Estimates, from a fitted model

Panel (b): Tb$_{4}$Zn$_{5}$, room-temperature ML-estimated formation enthalpy per atom -0.43 eV/atom.
Panel (b): Ge$_{2}$P$_{2}$S$_{5}$, room-temperature ML-estimated formation enthalpy per atom -0.12 eV/atom.
Panel (b): Ca$_{2}$C, room-temperature ML-estimated formation enthalpy per atom -0.20 eV/atom.
Panel (b): WS$_{1.66}$Se$_{0.34}$, room-temperature ML-estimated formation enthalpy per atom -0.88 eV/atom.